{"formula": "monoclinic Ag2NiBa6", "sg": "P21/c", "xc": "ML-r²SCAN+rVV10", "electronic density of states at the Fermi level N(E_F) [per eV per atom]": 0.76}
{"formula": "hexagonal Mn2O", "sg": "P63mc", "xc": "ML-r2SCAN meta-GGA", "electronic density of states at the Fermi level N(E_F) [per eV per atom]": 0.279}
{"formula": "tetragonal Ir3RuCu4", "sg": "I4/mmm", "xc": "ML-r2SCAN meta-GGA", "electronic density of states at the Fermi level N(E_F) [per eV per atom]": 0.92}
{"formula": "monoclinic Ag2Ni18Al5Mg9La", "sg": "P21/m", "xc": "ML-r2SCAN meta-GGA", "electronic density of states at the Fermi level N(E_F) [per eV per atom]": 0.443}
{"formula": "tetragonal Ni2CeZrGe4", "sg": "P4mm", "xc": "ML-r2SCAN meta-GGA", "electronic density of states at the Fermi level N(E_F) [per eV per atom]": 0.64}
{"formula": "tetragonal CuRh2Y3", "sg": "P4/mmm", "xc": "ML-r2SCAN meta-GGA", "electronic density of states at the Fermi level N(E_F) [per eV per atom]": 0.552}
{"formula": "tetragonal YIn", "sg": "P4/mmm", "xc": "ML-r²SCAN+rVV10", "electronic density of states at the Fermi level N(E_F) [per eV per atom]": 0.550}
{"formula": "tetragonal Co2GeB6Mo8Pt3", "sg": "P4/mbm", "xc": "ML-r2SCAN meta-GGA", "electronic density of states at the Fermi level N(E_F) [per eV per atom]": 0.492}